Estimates for ideal, clean interfaces

{"compound": "film of hexagonal LiPd(10-11) on tetragonal Ni2B(211)", "method": "ML-predicted r2SCAN+rVV10", "work of separation [J/m²]": 3.23}